Surrogate-model predictions for real and hypothetical materials (not first-principles results)

Q: What does ML-r²SCAN give for CuSnGe₂O₆ (C2/c)?
A: The zero-point energy correction is 66.3 meV per atom.

Q: What does ML-r²SCAN give for La₇LuO₁₂ (lanthanum lutetium oxide) (I2₁2₁2₁)?
A: The zero-point energy correction is 48.1 meV per atom.

Q: What does ML-r²SCAN give for DyPtRh intermetallic (P6₃mc)?
A: The zero-point energy correction is 21.7 meV per atom.

Q: What does ML-r²SCAN+U give for Y2Be2FeGe2O10 (P21/c)?
A: The zero-point energy correction is 80 meV per atom.

Q: What does ML-r²SCAN give for Rb₃AsO₄ (Pnma)?
A: The zero-point energy correction is 49.4 meV per atom.

Q: What does ML-r²SCAN give for HfRh (Pm-3m)?
A: The zero-point energy correction is 18.5 meV per atom.

Task: estimate the ML-r²SCAN+U result for Ho₃Co₃W₂N₄O₂₃ (P2).
Answer: zero-point energy correction 86 meV per atom

Q: What does ML-r²SCAN give for La2ScTa6Fe18 (Fdd2)?
A: The zero-point energy correction is 32.8 meV per atom.